Estimated by a model fitted to DFT

[ML-estimated HSE06] Al2O3, interstitially diffusing Bi carrying total charge +5, corundum: migration enthalpy = 4.63 eV
[ML-predicted r2SCAN] monoclinic ZrO2, mobile interstitial Re, q = +1: diffusion barrier = 3.13 eV
[ML-predicted r2SCAN] 3C-SiC, Y_Si with a neighbouring V_Si carrying total charge +3: migration barrier = 5.68 eV
[estimated HSE06] GeO2 [P3121], Bi in interstitial configuration in charge state +3, α-quartz: diffusion barrier = 0.91 eV
[ML-r2SCAN] HfO2 [P21/c], diffusing Cd interstitials, q = +1, monoclinic: migration energy = 2.31 eV